C6H5F [P43212]
functional: ML-r²SCAN+rVV10
remark: without LO-TO splitting
top zone-centre optical mode: 3323 1/cm

BeZnC$_2$N$_4$ [I-4]
functional: ML-r2SCAN meta-GGA
remark: without LO-TO splitting
top zone-centre optical mode: 2155 1/cm